At the ML-DFT-r2SCAN level, ScTi3MnVPdRh9 (space group Cm, #8) shows a spin polarisation of current of -4 %.
According to ML-DFT-r2SCAN, EuIn4 (space group I4/mmm) has a spin polarisation of current of -9 %.
At the ML-r²SCAN+rVV10 level, Eu4As2P (space group I-42d) shows a spin polarisation of current of 97 %.
According to ML-DFT-r2SCAN, VCoNiIr (space group Pmmm, #47) has a spin polarisation of current of -48 %.
According to ML-DFT-r2SCAN, Zn11Co3Cu2Pd3 (space group P3, #143) has a spin polarisation of current of 53 %.
At the ML-DFT-r2SCAN level, La6IrPt2N (space group P21/c, #14) shows a spin polarisation of current of 2 %.
According to ML-DFT-r2SCAN, TaV7Cr6Ni4 (space group P-6, #174) has a spin polarisation of current of -6 %.
According to ML-DFT-r2SCAN, Ni2AuAl3 (space group P63/mmc, #194) has a spin polarisation of current of 20 %.
At the ML-DFT-r2SCAN level, Mn2RuPd9 (space group P4/mmm) shows a spin polarisation of current of 31 %.
According to ML-DFT-r2SCAN, Fe4CoAg (space group C2/m, #12) has a spin polarisation of current of 78 %.
At the ML-DFT-r2SCAN level, PdVBaSi (space group F-43m, #216) shows a spin polarisation of current of 1 %.
At the ML-DFT-r2SCAN level, YAl3ZnNi3 (space group Fd-3m) shows a spin polarisation of current of 16 %.